Formula; Symmetry; Case; Method; Remark; Defect formation energy at the valence band maximum (q = +2) [eV]
NiW2AlSe4; I-42m; vacancy on the Se sublattice, under the most favorable growth conditions for the defect; ML-r2SCAN with HSE06 band edges; further charges may be stable; 2.23